At the ML-DFT-r2SCAN level, Au2Ga2In (10-11) in #194 shows a work function φ of 4.30 eV.